ML estimates (not calculations):

ML-r2SCAN+rVV10 gives TaSe5 (P21/m) a P-wave velocity V<sub>P</sub> of 2.8 km s⁻¹.
ML-r2SCAN gives Co<sub>8</sub>Ni<sub>3</sub>Pt<sub>5</sub> (P4/mmm) a P-wave velocity V<sub>P</sub> of 5.1 km s⁻¹.